compound & space group & system & functional & remark & (0/+) defect level above the top of the valence band [eV] \\
\hline
orthorhombic FrPH4 & Cmcm & Fr self-interstitial & ML-HSE06 & further charges may be stable & 3.25 \\
monoclinic Ta2O5(CO2) & P21/c & interstitial H & ML-HSE06 & further charges may be stable & 4.10 \\
orthorhombic LiB13C2 & Imma & Si on the C site & ML-DD-RSH-CAM & further charges may be stable & 1.01 \\
cubic boron nitride (BN) & F-43m & B vacancy defect & ML-HSE06 & further charges may be stable & 1.20 \\
KCrP2Se3S4 & C2 & Zn on K's site & ML-r²SCAN with HSE06 band edges & further charges may be stable & 1.54 \\
Sr10(AsO4)6(O2) & P-6 & O vacancy & ML-DD-RSH-CAM & further charges may be stable & 2.99 \\
monoclinic Rb3BP2 & C2/c & B self-interstitial & ML-r²SCAN+rVV10 with HSE06 band edges & further charges may be stable & 0.86 \\
rhombohedral ZnInAsS & R3m & Bi on the In site & ML-r²SCAN+rVV10 with HSE06 band edges & further charges may be stable & 0.47 \\
rock-salt magnesium telluride & - & Te vacancy defect & ML-DD-RSH-CAM & further charges may be stable & 1.41 \\
orthorhombic yttrium(III) oxide (Y2O3) & Pnma & F on the O site & ML-r²SCAN with HSE06 band edges & further charges may be stable & 4.26 \\
cubic potassium hexafluoroantimonate(V) (KSbF6) & Fm-3m & Br on the K site & ML-r²SCAN with HSE06 band edges & further charges may be stable & 3.23 \\
rhombohedral RbTmO2 & R-3m & Zr on the Tm site & ML-HSE06 & further charges may be stable; 4f levels left out & 4.80 \\
cubic Ag3VS4 & P-43m & S self-interstitial & ML-HSE06 & further charges may be stable & 0.01 \\
SrS & Fm-3m & Eu on Sr's site & ML-r²SCAN+rVV10 with HSE06 band edges & further charges may be stable & 1.23 \\
triclinic AgFeO(SeO3) & P-1 & Br on the O site & ML-r²SCAN with HSE06 band edges & further charges may be stable & 1.73 \\
rhombohedral Li4BaSb2 & R-3m & Li self-interstitial & ML-r²SCAN with HSE06 band edges & further charges may be stable & 0.96 \\
rhombohedral KLaTe2 & R-3m & Gd on the La site & ML-r²SCAN+rVV10 with HSE06 band edges & further charges may be stable; 4f levels left out & 0.01 \\
cubic magnesia (MgO) & Fm-3m & Al on the Mg site & ML-r²SCAN with HSE06 band edges & further charges may be stable & 6.52 \\
MgHfN2 & I41/amd & Mn on Mg's site & ML-r²SCAN with HSE06 band edges & further charges may be stable & 1.18 \\
rhombohedral AgBiO2 & R-3m & Ag self-interstitial & ML-r²SCAN with HSE06 band edges & further charges may be stable & 1.79 \\
NH4Y(C2O4)(SO4)·H2O & P21/c & F on O's site & ML-HSE06 & further charges may be stable & 3.68 \\
Zn5Re2N8 & P-42m & N vacancy & ML-HSE06 & further charges may be stable & 1.73 \\
tetragonal Li4WO5 & I4/m & F on the O site & ML-r²SCAN with HSE06 band edges & further charges may be stable & 3.81 \\
hexagonal tungsten bronze-type aluminum trifluoride & - & O on the F site & ML-DD-RSH-CAM & further charges may be stable & 4.44 \\
trigonal BaMg2Sb2 & P-3m1 & Ti on the Sb site & ML-r²SCAN+rVV10 with HSE06 band edges & further charges may be stable & 0.39 \\
monoclinic HfMg3MnCr5S12 & C2 & Cr self-interstitial & ML-HSE06 & further charges may be stable & 1.44 \\
CuAlSe2 & I-42d & Fe on Cu's site & ML-DD-RSH-CAM & further charges may be stable & 2.31 \\
BaAsSe3 & P21/c & S on Se's site & ML-HSE06 & further charges may be stable & 0.07 \\
Ca2NiWO6 & P21/c & O vacancy & ML-r²SCAN with HSE06 band edges & further charges may be stable & 3.61 \\
orthorhombic Ra5P2O2 & Ima2 & O vacancy defect & ML-HSE06 & further charges may be stable & 1.42 \\
monoclinic K3VO3S & P21/m & Ba on the K site & ML-r²SCAN with HSE06 band edges & further charges may be stable & 3.40 \\
Cs4K6Pu5S9O6 & Pm & interstitial S & ML-r²SCAN+rVV10 with HSE06 band edges & further charges may be stable & 0.34 \\